Formula & Space group & Method & Result \\
\hline
Ir3 Ni3 Ti2 & Pmmm & ML-r²SCAN+rVV10 & figure of merit ρλ along the optimal transport axis 11.4 ×10⁻¹⁶ Ω m² \\
Bi2 La1 Mg6 Y3 & Pmm2 & ML-DFT (r2SCAN) & Poisson's ratio ν 0.272 \\